Formula; Space group; Theory; Real dielectric function ε_1(633 nm)
La4NSeO2; No. 10; ML-DFT-r2SCAN; -3.1
Pd3Sc; No. 63; ML-DFT-r2SCAN; 10.0
Ge6SiTe3S2; C2/m; ML-DFT-r2SCAN; 1.7
Ru5AgCu3SrO17; No. 12; ML-DFT-r2SCAN; 6.0
Bi5Sn3Tb; No. 12; ML-r2SCAN+rVV10; -19.9
AlMgCo2; No. 25; ML-DFT-r2SCAN; -3.2
Ca2Ru3Ag; P63/mmc; ML-DFT-r2SCAN; -5.2
Zn2Mg5Pd5; No. 16; ML-DFT-r2SCAN; -11.7